Estimated by a model fitted to DFT

[estimated r2SCAN+rVV10] orthorhombic BaAg2(011) deposited on delafossite PtCoO2(11-20): work of separation = 2.04 J m⁻²
[estimated r2SCAN+rVV10] rhombohedral As(0001) deposited on cubic CsHgF3(100) (remark: this method failed a lab check: work of separation): work of separation = 0.64 J m⁻²
[estimated r2SCAN+rVV10] P6/mmm BaAg5(10-10) on P4/mmm CoPt(001): work of separation = 2.68 J m⁻²
[estimated r2SCAN+rVV10] monoclinic Co2Al9(101) deposited on C15 NdMg2(111): work of separation = 2.74 J m⁻²
[estimated r2SCAN+rVV10] α-Cr2O3(0001) deposited on cubic C(100): work of separation = 3.43 J m⁻²
[estimated r2SCAN+rVV10] hexagonal MnSb(10-11) deposited on tetragonal Ti5Se4(100): work of separation = 1.07 J m⁻²
[estimated r2SCAN+rVV10] Rh(111) bonded to Si-terminated Mo3Si(110) (remark: this method has passed no lab check, and failed one on pairs that react): work of separation = 4.66 J m⁻²
[estimated r2SCAN+rVV10] B2 VTc(110) deposited on tetragonal CuGaS2(110) (remark: this method failed a lab check: work of separation): work of separation = 2.6 J m⁻²
[estimated r2SCAN+rVV10] Li(110) bonded to Co-terminated CoSi(111) (remark: this method has passed no lab check, and failed one on pairs that react): work of separation = 2.34 J m⁻²
[estimated r2SCAN+rVV10] Pnma Pt3Ge2(101) on P41212 TeO2(100) (remark: this method failed a lab check: work of separation): work of separation = 0.6 J m⁻²
[estimated r2SCAN+rVV10] tetragonal Ni2B(110) deposited on orthorhombic InI(010) (remark: this method failed a lab check: work of separation): work of separation = 1.7 J m⁻²
[estimated r2SCAN+rVV10] Co(0001) bonded to MoN(10−10) (remark: this method has passed no lab check, and failed one on pairs that react): work of separation = 3.08 J m⁻²
[estimated r2SCAN+rVV10] hexagonal WC(10-10) deposited on trigonal CaCd2As2(10-11) (remark: this method failed a lab check: work of separation): work of separation = 1.28 J m⁻²
[estimated r2SCAN+rVV10] P4/mmm FeNi(100) on Pm-3m Ni3Si(100): work of separation = 5.04 J m⁻²
[estimated r2SCAN+rVV10] tetragonal CuGaSe2(101) deposited on chalcopyrite MgGeP2(101): work of separation = 0.9 J m⁻²
[estimated r2SCAN+rVV10] cubic SrPd2(110) deposited on trigonal Ti2O(01-11): work of separation = 2.46 J m⁻²
[estimated r2SCAN+rVV10] body-centered tetragonal In(101) deposited on cubic HfRu(111): work of separation = 3.39 J m⁻²
[estimated r2SCAN+rVV10] cubic Nb3Al2C(100) deposited on tetragonal W5Si3(110): work of separation = 4.4 J m⁻²
[estimated r2SCAN+rVV10] cubic ZrN(100) deposited on cubic CdF2(110) (remark: this method failed a lab check: work of separation): work of separation = 2.23 J m⁻²
[estimated r2SCAN+rVV10] monoclinic Sr2Ru3O10(10-1) deposited on tetragonal AlGaAs2(001) [zincblende (100)] (remark: this method failed a lab check: work of separation): work of separation = 1.92 J m⁻²
[estimated r2SCAN+rVV10] tetragonal Mo5Si3(110) deposited on tetragonal Cu2ZnSiTe4(110) (remark: this method failed a lab check: work of separation): work of separation = 2.14 J m⁻²
[estimated r2SCAN+rVV10] I4/mcm CuAl2(110) on F-43m LiAlGe(110) (remark: this method failed a lab check: work of separation): work of separation = 1.47 J m⁻²
[estimated r2SCAN+rVV10] Pnma TiSi(110) on Pnma BaCeO3(001) (remark: this method failed a lab check: work of separation): work of separation = 1.58 J m⁻²
[estimated r2SCAN+rVV10] β′-TaRu(110) deposited on WC-type ZrTe(10-10): work of separation = 1.8 J m⁻²